According to ML-DFT-r2SCAN, GdLu2Bi5O14 (space group P-1) has a refractive index n of 2.4.
At the ML-r²SCAN shifted to the HSE06 gap level, Ga₄ZnMnS₈ (space group Cmc2₁) shows a direct optical absorption coefficient α at λ = 589 nm of 0 per μm.
At the ML-DFT-r2SCAN level, Cs₃NaRe₆C₆N₆O₈ (space group Pmna) shows a predicted smallest direct gap including spin–orbit coupling (SOC) of 2.3 eV.
At the ML-DFT-r2SCAN level, SnAg₂La₂ (space group Immm) shows a magnetization M of 0.07 Bohr magnetons per atom.